# Approximate values from a learned model for possibly hypothetical materials

When the neutral Sn vacancy (VSn) in Y11Sn10 (space group I4/mmm) (Sn-rich growth conditions) is calculated with ML-DFT-r2SCAN, the energy of formation is 1.38 eV.
We ran ML-DFT-r2SCAN on a neutral Cu vacancy in Cu2Cr3HfSe8 (space group Pmna) (Cu-rich) and found that its energy of formation is 1.08 eV.